Approximate values from a learned model for possibly hypothetical materials:

Q: What does ML-r²SCAN+rVV10 give for a Fm-3m Ag(100)/Fm-3m PbF2(110) stack, coincidence cell 2 (remark: this method failed a lab check)?
A: The W_sep is 0.5 J/m^2.

Task: estimate the ML-r²SCAN+rVV10 with HSE06 band edges result for Nb(110) on Zr-terminated SrZrO3(101).
Answer: n-type Schottky barrier height 1.4 eV

Task: estimate the ML-r2SCAN meta-GGA result for TiBe2(11-22) surface (P6/mmm).
Answer: specific surface energy 2.5 J/m^2

Q: What does ML-r2SCAN meta-GGA give for BiHg2Te4 (P-3m1)?
A: The unscreened plasma frequency is 2.9 eV.

Q: What does ML-r²SCAN+U give for Rb3MnF7 (P2_1/c)?
A: The average electron effective mass is 17 m0.

Q: What does ML-r2SCAN meta-GGA give for N2H4·H2O (P3_121)?
A: The ε(0) is 4.5.

Q: What does ML-r²SCAN+rVV10 give for a neutral Se vacancy in MnNb3Se6 (P6322) (Se-rich)?
A: The formation enthalpy is 3.5 eV.

Q: What does ML-r²SCAN+rVV10 with HSE06 band edges give for Co substituting for Mg in Mg2HgZnSe4 (I-42m) (remark: further charges may be stable)?
A: The (+/0) donor level above the valence band is 0.2 eV.